Machine-learning estimates, not calculations

{"formula": "Pt₃Si (110) (C2/m) on top of ZrW₂ (111) (Fd-3m)", "xc": "ML-r2SCAN+rVV10", "work of separation [J/m²]": 5.72}
{"formula": "HfIr₃ (111) (Pm-3m) on top of PrMg (111) (Pm-3m)", "xc": "ML-r2SCAN+rVV10", "work of separation [J/m²]": 3.75}
{"formula": "YPtSb (100) (F-43m) on top of Ca₄P₂O (001) (I4/mmm)", "xc": "ML-r2SCAN+rVV10", "work of separation [J/m²]": 1.74}
{"formula": "Pn-3m Cu2O(110) on F-43m ZnTe(100)", "xc": "ML-r2SCAN+rVV10", "work of separation [J/m²]": 1.47}
{"formula": "R-3m Y2C(0001) on P42/mnm CrO2(110)", "xc": "ML-r2SCAN+rVV10", "work of separation [J/m²]": 4.68}
{"formula": "TaSe₃ (10-2) (P2₁/m) on top of Pt₂Si (101) (I4/mmm)", "xc": "ML-r2SCAN+rVV10", "work of separation [J/m²]": 0.97}
{"formula": "Pd(001) on Sr-ended SrHfO3(010) (orthorhombic perovskite structure)", "xc": "ML-r2SCAN+rVV10", "remark": "this method failed a lab check: a work of adhesion's change between two substrates", "work of separation [J/m²]": 1.28}
{"formula": "P-6m2 WC(11-20) on Pm-3m LaSn3(100)", "xc": "ML-r2SCAN+rVV10", "work of separation [J/m²]": 2.97}
{"formula": "MoSi₂ (001) (I4/mmm) on top of Cu₂CdSiTe₄ (001) (I-42m)", "xc": "ML-r2SCAN+rVV10", "remark": "this method failed a lab check: work of separation", "work of separation [J/m²]": 1.09}
{"formula": "Pm-3m YbIn(100) on I-4 Zr3Te(100)", "xc": "ML-r2SCAN+rVV10", "work of separation [J/m²]": 2.31}
{"formula": "Pb (100) (Fm-3m) on top of Al₂O₃ (01-12) (R-3c)", "xc": "ML-r2SCAN+rVV10", "remark": "this method failed a lab check: work of separation", "work of separation [J/m²]": 0.6}
{"formula": "I-42m Cu2CdSnTe4(001) on I4/mmm Cs2HgO2(001)", "xc": "ML-r2SCAN+rVV10", "work of separation [J/m²]": 0.26}